Formula & Symmetry & System & Functional & Result \\
\hline
SrPd2F8 & C2/m & - & ML-r2SCAN & hole mass 4.2 m_e \\
MnNiB2Ir5W & P42/nnm & - & ML-r2SCAN & formation energy -0.30 eV/atom \\
NaRuO(PO4) & P2_1/c & - & ML-r2SCAN & electron effective mass 2.59 m_e \\
C14H21NO2S & P1 & (001) surface plane, from the bulk band edges & ML-r²SCAN+rVV10 & ionization potential 5.05 eV \\
ScGa2In & Fm-3m & neutral In vacancy, In-rich & ML-r2SCAN & formation energy 0.11 eV \\
HfAgMg & Cmcm & - & ML-r2SCAN & formation energy -0.07 eV/atom \\
MnHfO3 & R3c & - & ML-HSE06, on the structure from r²SCAN+U & electronic permittivity 4.22 \\
Sr8MgGa5 & I-4 & - & ML-r²SCAN+rVV10 & bulk modulus 25.2 GPa \\